Q: What does ML-r2SCAN+rVV10 give for amorphous (B2O3)0.734(Na2O)0.101(HfO2)0.092(TiO2)0.073 (remark: a learned potential made the glass)?
A: The formation energy is -2.7 eV atom⁻¹.

Q: What does ML-r2SCAN+rVV10 give for amorphous Ge15As4Te7Se74 (remark: a learned potential made the glass)?
A: The formation energy is 0.0 eV atom⁻¹.

Q: What does ML-r2SCAN+rVV10 give for amorphous 31.6Ta2O5·46.1HfO2·22.4ZrO2 (remark: a learned potential made the glass)?
A: The formation energy is -3.4 eV atom⁻¹.

Q: What does ML-r2SCAN+rVV10 give for amorphous Si0.74Y0.1Mg0.08Ba0.08O1.347N0.296 (remark: a learned potential made the glass)?
A: The formation energy is -2.7 eV atom⁻¹.

Task: estimate the ML-r2SCAN+rVV10 result for amorphous Zr69Sc31 oxynitride with 47% N (remark: a learned potential made the glass).
Answer: formation energy -2.7 eV atom⁻¹

Q: What does ML-r²SCAN give for amorphous Fe68B18P14 (remark: a learned potential made the glass)?
A: The formation energy is -0.1 eV atom⁻¹.

Task: estimate the ML-r2SCAN+rVV10 result for amorphous 48.9ZrO2·37.5SiO2·13.6Al2O3 (remark: a learned potential made the glass).
Answer: formation energy -3.3 eV atom⁻¹

Task: estimate the ML-r2SCAN+rVV10 result for amorphous Sb27S73 (remark: a learned potential made the glass).
Answer: formation energy -0.1 eV atom⁻¹

Task: estimate the ML-r2SCAN+rVV10 result for amorphous Si0.92Zn0.08O0.862N0.705 (remark: a learned potential made the glass).
Answer: formation energy -1.9 eV atom⁻¹

Task: estimate the ML-r2SCAN+rVV10 result for amorphous La0.95W0.05O0.995N0.387 (remark: a learned potential made the glass).
Answer: formation energy -2.9 eV atom⁻¹

Task: estimate the ML-r2SCAN+rVV10 result for amorphous Si73Fe16Zr11 oxynitride with 54% N (remark: a learned potential made the glass).
Answer: formation energy -1.8 eV atom⁻¹

Q: What does ML-r2SCAN+rVV10 give for amorphous Si16Te54Se30 (remark: a learned potential made the glass)?
A: The formation energy is -0.1 eV atom⁻¹.

Q: What does ML-r2SCAN+rVV10 give for amorphous 43.5Al2O3·41.7Sc2O3·14.8SiO2 (remark: a learned potential made the glass)?
A: The formation energy is -3.5 eV atom⁻¹.

Q: What does ML-r²SCAN give for amorphous Fe63Al29Ge8 (remark: a learned potential made the glass)?
A: The formation energy is 0.0 eV atom⁻¹.

Task: estimate the ML-r2SCAN+rVV10 result for amorphous Ga77N15Si8 at 2.351 g/cm³ (remark: a learned potential made the glass).
Answer: formation energy 0.0 eV atom⁻¹

Task: estimate the ML-r2SCAN+rVV10 result for amorphous B34C66 (ρ = 2.504 g/cm³) (remark: a learned potential made the glass).
Answer: formation energy 0.5 eV atom⁻¹

Task: estimate the ML-r2SCAN+rVV10 result for amorphous In20S53Se27 (remark: a learned potential made the glass).
Answer: formation energy -0.2 eV atom⁻¹

Q: What does ML-r2SCAN+rVV10 give for amorphous Ge85Si15 (remark: a learned potential made the glass)?
A: The formation energy is 0.2 eV atom⁻¹.

Q: What does ML-r²SCAN give for amorphous Ni89Zr7N4 (remark: a learned potential made the glass)?
A: The formation energy is 0.0 eV atom⁻¹.

Q: What does ML-r2SCAN+rVV10 give for amorphous Si55La21Al19B5 oxide (remark: a learned potential made the glass)?
A: The formation energy is -3.2 eV atom⁻¹.

Q: What does ML-r2SCAN+rVV10 give for amorphous (B2O3)0.59(Y2O3)0.41 (remark: a learned potential made the glass)?
A: The formation energy is -3.2 eV atom⁻¹.

Task: estimate the ML-r2SCAN+rVV10 result for amorphous (ZnO)0.906(In2O3)0.042(SiO2)0.052 (remark: a learned potential made the glass).
Answer: formation energy -1.7 eV atom⁻¹

Task: estimate the ML-r2SCAN+rVV10 result for amorphous Ge17S61Nb22 (remark: a learned potential made the glass).
Answer: formation energy -0.5 eV atom⁻¹

Q: What does ML-r2SCAN+rVV10 give for amorphous Sn43Hf30Si9Te18 (remark: a learned potential made the glass)?
A: The formation energy is -0.2 eV atom⁻¹.

Q: What does ML-r2SCAN+rVV10 give for amorphous 40ZrO2·31MgO·29SnO2 (remark: a learned potential made the glass)?
A: The formation energy is -2.9 eV atom⁻¹.

Task: estimate the ML-r2SCAN+rVV10 result for amorphous Si0.54Al0.28Y0.18O1.287N0.322 (remark: a learned potential made the glass).
Answer: formation energy -2.8 eV atom⁻¹

Q: What does ML-r2SCAN+rVV10 give for amorphous Y39Sb28S33 (remark: a learned potential made the glass)?
A: The formation energy is -1.4 eV atom⁻¹.

Task: estimate the ML-r2SCAN+rVV10 result for amorphous Ga29Ge52Te19 (remark: a learned potential made the glass).
Answer: formation energy 0.0 eV atom⁻¹

Task: estimate the ML-r2SCAN+rVV10 result for amorphous Hf43As40Se17 (remark: a learned potential made the glass).
Answer: formation energy -1.0 eV atom⁻¹

Task: estimate the ML-r2SCAN+rVV10 result for amorphous 70Nb2O5·30Al2O3 (remark: a learned potential made the glass).
Answer: formation energy -2.9 eV atom⁻¹

Task: estimate the ML-r2SCAN+rVV10 result for amorphous Se76S24 (remark: a learned potential made the glass).
Answer: formation energy 0.1 eV atom⁻¹

Q: What does ML-r2SCAN+rVV10 give for amorphous (Nb2O5)0.94(La2O3)0.06 (remark: a learned potential made the glass)?
A: The formation energy is -2.9 eV atom⁻¹.